Task: estimate the ML-RPBE result for AlPdB2(010) [Amm2].
Answer: H adsorption energy (RPBE) -0.29 eV

Q: What does ML-RPBE give for the (01-11) surface of SrTh2N [P-3m1]?
A: The H adsorption energy (RPBE) is -0.78 eV.